crystal	space group	method	universal anisotropy index
RbLiN2O6	R-3	ML-DFT (r2SCAN)	1.33
Zn2Mg6Sr	P4/mmm	ML-DFT (r2SCAN)	4.5
BiCl3O12	P6_3/m	ML-DFT (r2SCAN)	0.70
CaMnSnGe3B9	Pna21	ML-DFT (r2SCAN)	0.49